hafnium molybdate (#15), Br_{O} defect by ML-HSE06 (remark: further charges may be stable) → charge-state transition level (+1/0) referenced to the VBM 3.1 eV
ordered Ge0.3125Si0.6875 (#8), P_{Ge} defect by ML-HSE06 (remark: further charges may be stable) → charge-state transition level (+1/0) referenced to the VBM 1.0 eV
scheelite-type SrZnF4, O_{F} defect by ML-r2SCAN with HSE06 band edges (remark: further charges may be stable) → charge-state transition level (+1/0) referenced to the VBM 1.7 eV
Ca2GaTaO6 (#225), Ta_{Ga} defect by ML-r2SCAN with HSE06 band edges (remark: further charges may be stable) → charge-state transition level (+1/0) referenced to the VBM 4.9 eV
Ga12SbAs2P9 (Cm), Mg on As's site by ML-HSE06 (remark: further charges may be stable) → charge-state transition level (+1/0) referenced to the VBM 0.4 eV
ordered Hf0.75Zr0.25O2 (#121), In_{Zr} defect by ML-r2SCAN with HSE06 band edges (remark: further charges may be stable) → charge-state transition level (+1/0) referenced to the VBM 1.0 eV
Ra2In2S5 (C2/m), Zr on In's site by ML-DD-RSH-CAM (remark: further charges may be stable) → charge-state transition level (+1/0) referenced to the VBM 2.4 eV
Ag2CdZrSe3S (#8), Co_{Cd} defect by ML-DD-RSH-CAM (remark: further charges may be stable) → charge-state transition level (+1/0) referenced to the VBM 0.1 eV
CsGdS4 (#125), Cs_{Gd} defect by ML-HSE06 (remark: further charges may be stable) → charge-state transition level (+1/0) referenced to the VBM 0.1 eV
Ba3InRhO6 (#167), Mg_{In} defect by ML-r2SCAN with HSE06 band edges (remark: further charges may be stable) → charge-state transition level (+1/0) referenced to the VBM 0.4 eV
BaNa2Mo3SeO13 (#160), Cl_{O} defect by ML-HSE06 (remark: further charges may be stable) → charge-state transition level (+1/0) referenced to the VBM 2.8 eV
TaAl2CoCu2Se6 (#143), Pm_{Cu} defect by ML-HSE06 (remark: further charges may be stable; 4f levels left out) → charge-state transition level (+1/0) referenced to the VBM 1.3 eV